At the ML-HSE06+SOC level, a MgTe/Cd0.5625Mg0.4375Te heterostructure, pseudomorphic on MgTe(110) (remark: this method failed a lab check) shows a valence band offset Ev(MgTe) − Ev(Cd0.5625Mg0.4375Te) of -0.46 eV.